Surrogate-model predictions

ML-estimated r2SCAN+rVV10 gives Ca (111)/rock salt-type VC (110) (remark: this method has passed no lab check, and failed one on pairs that react) a work of separation of 3.17 J/m².
ML-estimated r2SCAN+rVV10 predicts that trigonal Pr₂O₂Se (0001) grown on orthorhombic GeS (001) has a work of separation of 0.5 J/m².
ML-estimated r2SCAN+rVV10 predicts that P63/mmc Hf(0001) on Cmcm ZrGe2(010) has a work of separation of 4.45 J/m².
ML-estimated r2SCAN+rVV10 gives Pm-3m Pd3Sn(110) on R-3m LiRhO2(10-14) (remark: this method failed a lab check: work of separation) a work of separation of 1.88 J/m².
ML-estimated r2SCAN+rVV10 gives cubic CoSi (111) grown on monoclinic V₂O₅ (001) (remark: this method failed a lab check: work of separation) a work of separation of 1.71 J/m².
ML-estimated r2SCAN+rVV10 predicts that cubic Cu₂O (111) grown on trigonal CaO₂H₂ (0001) has a work of separation of 0.4 J/m².
ML-estimated r2SCAN+rVV10 predicts that orthorhombic BaPd (010) grown on rhombohedral CaCN₂ (011̄2) (remark: this method failed a lab check: work of separation) has a work of separation of 0.43 J/m².
ML-estimated r2SCAN+rVV10 gives orthorhombic PdSi (111) grown on orthorhombic Ta₅B₆ (010) a work of separation of 3.7 J/m².
ML-estimated r2SCAN+rVV10 gives C2/c SrSiO3(11-1) on P42/mnm ZnSb2O6(101) a work of separation of 1.1 J/m².
ML-estimated r2SCAN+rVV10 gives orthorhombic TaB (010) grown on orthorhombic Ag₃Sn (001) a work of separation of 3.39 J/m².
ML-estimated r2SCAN+rVV10 predicts that orthorhombic Nb₃B₄ (101) grown on hexagonal La (0001) has a work of separation of 3.15 J/m².
ML-estimated r2SCAN+rVV10 predicts that Cmcm BaPd(010) on P42/mnm RuO2(110) has a work of separation of 2.26 J/m².
ML-estimated r2SCAN+rVV10 predicts that Pbam Ru5Si3(010) on I4/mcm Nb5Si3(100) has a work of separation of 4.35 J/m².
ML-estimated r2SCAN+rVV10 gives Pd(111) on NbB(111) (CrB structure) (remark: this method has passed no lab check, and failed one on pairs that react) a work of separation of 4.5 J/m².
ML-estimated r2SCAN+rVV10 predicts that cubic CsAu (110) grown on cubic Ca₂Nb₂O₇ (110) has a work of separation of 0.57 J/m².
ML-estimated r2SCAN+rVV10 predicts that rhombohedral PtTe (0001) grown on orthorhombic CaBr₂ (010) (remark: this method failed a lab check: work of separation) has a work of separation of 0.19 J/m².
ML-estimated r2SCAN+rVV10 predicts that tetragonal In (101) grown on tetragonal CuAl₂ (211) has a work of separation of 1.45 J/m².
ML-estimated r2SCAN+rVV10 predicts that Sc (0001)/rock salt-type HfN (001) (remark: this method has passed no lab check, and failed one on pairs that react) has a work of separation of 2.85 J/m².
ML-estimated r2SCAN+rVV10 gives orthorhombic Cu₃Sn (100) grown on cubic YPt₂ (111) a work of separation of 2.76 J/m².
ML-estimated r2SCAN+rVV10 gives Fd-3m YRh2(111) on Cmcm BaPd(010) a work of separation of 1.92 J/m².
ML-estimated r2SCAN+rVV10 predicts that cubic AuZn (100) grown on orthorhombic Sr₃P₄ (110) (remark: this method failed a lab check: work of separation) has a work of separation of 1.39 J/m².
ML-estimated r2SCAN+rVV10 predicts that cubic BaSnO₃ (100) grown on tetragonal CdSnP₂ (100) has a work of separation of 0.95 J/m².
ML-estimated r2SCAN+rVV10 gives tetragonal CrO₂ (110) grown on tetragonal YVO₄ (100) (remark: this method failed a lab check: work of separation) a work of separation of 1.43 J/m².
ML-estimated r2SCAN+rVV10 predicts that Im-3m Nb(100) on P6/mmm YB2(10-11) has a work of separation of 3.48 J/m².